# Approximate values from a learned model for real and hypothetical materials (not first-principles results)

(Ga₀.₈₆La₀.₁₄)₂O₃ glass; ML-DFT-r2SCAN (remark: a learned potential made the glass); formation energy -2.45 eV/atom
S-As-Ga-Ge glass (31 at.% As, 8 at.% Ga and 7 at.% Ge, balance S); ML-r²SCAN+D3 (remark: a learned potential made the glass); formation energy -0.20 eV/atom
Se-Sb glass (31 at.% Sb, balance Se); ML-r²SCAN+D3 (remark: a learned potential made the glass); formation energy -0.10 eV/atom
Si₂₈.₅Y₇.₁Ti₁.₉O₄₅N₁₇.₅ glass; ML-DFT-r2SCAN (remark: a learned potential made the glass); formation energy -2.51 eV/atom
Te-Ge-S-Sb glass (10 at.% Ge, 5 at.% S and 4 at.% Sb, balance Te); ML-r²SCAN+D3 (remark: a learned potential made the glass); formation energy 0.07 eV/atom
La-Si-Al-O glass (cation ratio La:Si:Al = 64:23:13); ML-DFT-r2SCAN (remark: a learned potential made the glass); formation energy -3.47 eV/atom
Si-Y-Al-O glass (cation ratio Si:Y:Al = 69:21:10); ML-DFT-r2SCAN (remark: a learned potential made the glass); formation energy -3.11 eV/atom
Te-Se-Ge-As glass (23 at.% Se, 15 at.% Ge and 13 at.% As, balance Te); ML-r²SCAN+D3 (remark: a learned potential made the glass); formation energy 0.02 eV/atom
S-Ga-Sb-Si glass (24 at.% Ga, 22 at.% Sb and 13 at.% Si, balance S); ML-r²SCAN+D3 (remark: a learned potential made the glass); formation energy -0.39 eV/atom
S-Sb-As glass (31 at.% Sb and 27 at.% As, balance S); ML-r²SCAN+D3 (remark: a learned potential made the glass); formation energy -0.08 eV/atom
amorphous Si69Yb25Al6 oxide; ML-DFT-r2SCAN (remark: a learned potential made the glass); formation energy -2.97 eV/atom
Sr-Te-Al-O glass (cation ratio Sr:Te:Al = 53:29:18); ML-DFT-r2SCAN (remark: a learned potential made the glass); formation energy -2.59 eV/atom
Si₂₉.₄Mg₇.₈O₅₅.₃N₇.₅ glass; ML-DFT-r2SCAN (remark: a learned potential made the glass); formation energy -2.65 eV/atom
Te-As-Si glass (25 at.% As and 24 at.% Si, balance Te); ML-r²SCAN+D3 (remark: a learned potential made the glass); formation energy 0.05 eV/atom
Ta-Ge-O glass (cation ratio Ta:Ge = 53:47); ML-DFT-r2SCAN (remark: a learned potential made the glass); formation energy -2.57 eV/atom
Sr-Y-Si-O glass (cation ratio Sr:Y:Si = 75:17:8); ML-DFT-r2SCAN (remark: a learned potential made the glass); formation energy -3.00 eV/atom
amorphous As85Sc15 oxide; ML-DFT-r2SCAN (remark: a learned potential made the glass); formation energy -2.05 eV/atom
As-Ge-Sb glass (12 at.% Ge and 8 at.% Sb, balance As); ML-r²SCAN+D3 (remark: a learned potential made the glass); formation energy 0.01 eV/atom
Si-Mg-Al-O glass (cation ratio Si:Mg:Al = 48:30:22); ML-DFT-r2SCAN (remark: a learned potential made the glass); formation energy -2.97 eV/atom
Ga₃₇.₇Sr₅.₁O₄₈N₉.₁ glass; ML-DFT-r2SCAN (remark: a learned potential made the glass); formation energy -2.08 eV/atom
amorphous Ru oxynitride with 35% N; ML-DFT-r2SCAN (remark: a learned potential made the glass); formation energy -1.34 eV/atom
Ga-Sr-Ti-O glass (cation ratio Ga:Sr:Ti = 72:23:5); ML-DFT-r2SCAN (remark: a learned potential made the glass); formation energy -2.50 eV/atom
amorphous Ta43Si37Al20 oxynitride with 16% N; ML-DFT-r2SCAN (remark: a learned potential made the glass); formation energy -2.60 eV/atom
amorphous Ge23Bi7S70; ML-r²SCAN+D3 (remark: a learned potential made the glass); formation energy -0.23 eV/atom
Se-S-Si glass (42 at.% S and 13 at.% Si, balance Se); ML-r²SCAN+D3 (remark: a learned potential made the glass); formation energy -0.16 eV/atom
Y-Si-Sc-O glass (cation ratio Y:Si:Sc = 41:33:26); ML-DFT-r2SCAN (remark: a learned potential made the glass); formation energy -3.47 eV/atom
amorphous Ge18Si19Te58Se5; ML-r²SCAN+D3 (remark: a learned potential made the glass); formation energy 0.01 eV/atom
amorphous Ge25S56Se19; ML-r²SCAN+D3 (remark: a learned potential made the glass); formation energy -0.17 eV/atom
Al-Si-Ta-Ti-O glass (cation ratio Al:Si:Ta:Ti = 43:36:15:6); ML-DFT-r2SCAN (remark: a learned potential made the glass); formation energy -3.00 eV/atom
amorphous Si57La43 oxynitride with 7% N; ML-DFT-r2SCAN (remark: a learned potential made the glass); formation energy -3.16 eV/atom
La-Si-O glass (cation ratio La:Si = 66:34); ML-DFT-r2SCAN (remark: a learned potential made the glass); formation energy -3.47 eV/atom
La-Si-Mg-O glass (cation ratio La:Si:Mg = 48:30:22); ML-DFT-r2SCAN (remark: a learned potential made the glass); formation energy -3.36 eV/atom